Calculated results with some random noise added

Calculations on the Ti_Si–F_C center in 4H-silicon carbide with approximate HSE yield a binding energy (positive if they attract) (between neutral defects) of 1.22 eV.
Calculations on Ge on Si's site next to interstitial O in diamond cubic Si (space group Fd-3m) with approximate HSE yield a binding energy (positive if they attract) (Ge_Si(0) + O_i(0) → Ge_Si–O_i(0)) of 0.21 eV.
With approximate HSE, we obtain for the Y_Hf–Al_Hf center in HZO (space group Pc, No. 7) (an ordered alloy) (remark: the host may rearrange around Al_Hf–Y_Hf(0)) a binding energy (positive if they attract) (between neutral defects) of 0.8 eV.
Calculations on the Vac_O–Ga_Ti center in rutile (titania) with approximate HSE (remark: sensitive to the host's soft mode) yield a transition level below conduction band (+1/0) of 0.06 eV.
With approximate HSE, we obtain for the Vac_Si–Sb_Si center in zinc-blende SiGe (an ordered alloy) (remark: Sb_Si–v_Si(-2) can rearrange into a lower defect; Sb_Si–v_Si can rearrange into a lower defect) a binding energy (positive if they attract) (Sb_Si(+1) + v_Si(-3) → Sb_Si–v_Si(-2)) of 1.05 eV.
With approximate HSE, we obtain for the Vac_O–Cu_Zn center in B4 zinc(II) oxide a binding energy (positive if they attract) (Fermi level at the valence band's top) of 0.32 eV.
With approximate r²SCAN, we obtain for Ge_i migration in monoclinic zirconium dioxide (+4 charge state) a migration barrier (within the (1 0 0) plane) of 2.13 eV.
Calculations on the C_Si–Al_Si center in β-silicon nitride (space group P6_3/m, No. 176) with approximate HSE yield a transition level above valence band (-1/-2) of 4.67 eV.
With approximate HSE, we obtain for Ta on Hf's site next to Y on Hf's site in HfO2 (space group Pca21) (remark: some electrons of Ta_Hf–Y_Hf(-4) may be the host's own; some electrons of Ta_Hf(-3) may be the host's own) a binding energy (positive if they attract) (Ta_Hf(-3) + Y_Hf(-1) → Ta_Hf–Y_Hf(-4)) of -0.3 eV.
With approximate HSE, we obtain for the Be_i–Cd_Ga center in wurtzite gallium(III) nitride (space group P6_3mc, No. 186) a binding energy (positive if they attract) (Cd_Ga(-1) + Be_i(+2) → Cd_Ga–Be_i(+1)) of 1.27 eV.
Calculations on Al on Si's site next to N on O's site in alpha-quartz SiO2 (space group P3221) with approximate HSE yield a transition level above valence band (-1/-2) of 5.57 eV.
Calculations on the Y_Al–Ti_Al center in wurtzite aluminum nitride (space group P6_3mc, No. 186) with approximate HSE yield a transition level above valence band (0/-1) of 4.84 eV.
Calculations on Fe_i migration in hexagonal boron nitride (neutral, unpaired electrons: 2) with approximate HSE yield a migration barrier (within the (0 0 1) plane) of 0.44 eV.
With approximate HSE, we obtain for the N_O–F_O center in α-aluminum oxide (space group R-3c, No. 167) a transition level above valence band (0/-2) of 8.08 eV.
With approximate HSE, we obtain for the Ga_i–N_O center in monoclinic gallium(III) oxide a transition level below conduction band (+2/0) of -0.06 eV.
With approximate HSE, we obtain for F on O's site next to a vacancy of O in hexagonal La2O3 (space group P-3m1) (remark: a level of v_O(-1) may be missing) a binding energy (positive if they attract) (F_O(-1) + v_O(-1) → F_O–v_O(-2)) of 0.52 eV.
With approximate HSE, we obtain for the Mg_In–C_O center in bixbyite indium(III) oxide (space group Ia-3, No. 206) (remark: C_O–Mg_In(+5) may not be converged; C_O(+6) may not be converged) a binding energy (positive if they attract) (C_O(+6) + Mg_In(-1) → C_O–Mg_In(+5)) of 3.08 eV.